Estimates, from a fitted model

For each compound: ML-estimated bulk modulus B [GPa]; ML-estimated Debye temperature θ_D [K]; ML-estimated volume per atom [Å³]
ZrTi5N8 256, 758, 10.0
Tm0.67Yb1.33Cu2O5 121, 378, 12.4
MnHfNiC 182, 389, 12.2
C1 Mg1 O2 88, 610, 10.6
Al1 Mo3 N2 250, 496, 11.9
Zr0.3Nb0.7C (Fm-3m, cubic) 269, 763, 11.5
Fe1 Mo1 Si2 Ti1 199, 560, 13.5
Nd5 W4 69, 163, 25
Li1 Ni7 O8 173, 597, 9.1
CrCo0.8Pb0.2O4 64, 388, 12.9
Fe1 Pd1 Sc1 128, 306, 16.0
B0.03C0.97 322, 1668, 6.6
Co1 Ga1 Na2 28.0, 227, 23
CuV(GeS3)2 43.6, 279, 19.9
CaCu2.55Zn0.45Ti4O12 209, 631, 10.1
Zr0.6Si2.4N4 195, 756, 11.0
Fe1.9Co0.1O3 205, 572, 10.1
Ba6Na2Cr2Ir2O17 (P63/mmc) 79, 300, 14.8
As2 Cs2 O11 P2 (P21/c, monoclinic) 38.5, 310, 16.1
O0.6S0.4 9.5, 214, 17.8
IrGeO3 180, 390, 11.2
NaAs2Ir2 66, 198, 18.6
CsSrPO4 53, 315, 16.2
Cs3 In5 18.2, 133, 39
Sr2BiNO6 56, 279, 15.2
Ru3 Sb2 Yb1 152, 262, 18.0
Pd2 Zr1 151, 239, 16.8
KRbSmTaO5 77, 323, 16.7
NaSr4B2.6Tl0.4N6 (Im-3m, cubic) 73, 365, 16.0
Pr1.8La0.2Pb2O7 151, 363, 14.6
Co1 Mn4 P12 144, 663, 13.6
Ag2 Ca1 F4 66, 249, 14.5